Machine-learning estimates, not calculations

With surrogate r2SCAN, we obtain for the 0 state of Ta(i) in SiC (3C) a rate-limiting migration barrier of 1.59 eV.
Calculations on Pd on Si's site next to interstitial Na in silicon with ML-predicted HSE06 yield a binding energy in the neutral charge state of 0.86 eV.
With ML-estimated HSE06, we obtain for a complex of a Fe interstitial and a Ni interstitial in α-Al2O3 a E_B (neutral) of 0.64 eV.
With ML-estimated HSE, we obtain for a vanadium interstitial neighboring a sodium interstitial in β-silicon nitride a pairing energy (> 0 is attractive) for neutral defects of 1.88 eV.
Calculations on Sn on Al's site next to a vacancy of N in wurtzite AlN (P63mc) with ML-HSE06 yield a binding energy associated with Sn_Al(0) + v_N(0) → Sn_Al–v_N(0) of 3.15 eV.
With surrogate HSE06, we obtain for tin in place of one hafnium atom beside a sodium atom occupying a hafnium site in monoclinic HfO2 (P21/c) a binding energy (positive if they attract) (Na_Hf(+1) + Sn_Hf(0) → Na_Hf–Sn_Hf(+1)) of 0.17 eV.
Calculations on the Hf_Mg-N_i complex in periclase (MgO) with ML-HSE06 yield a pair binding energy at total charge +1 of 1.7 eV.
With ML-estimated HSE06, we obtain for a single As atom replacing Si and the Hf-on-Si substitution side by side in alpha-quartz SiO2 (P3221) a neutral-state association energy of 0.35 eV.
Calculations on a nearest-neighbor pair of W replacing an In atom and Hf at an In site in bixbyite In2O3 (Ia-3) with surrogate HSE06 yield a neutral-state association energy of -0.53 eV.
With ML-estimated HSE06, we obtain for B on the Hf site paired with a La_Hf substitution in HfZrO4 (Pc) (an ordered alloy) (remark: shallow levels aren't counted) a 0/-2 thermodynamic level (from VBM) of 1.47 eV.
Calculations on the interstitial Fe atom, q = +2 in Ge (diamond-cubic) with ML-estimated HSE06 yield a kinetic barrier to long-range diffusion of 0.58 eV.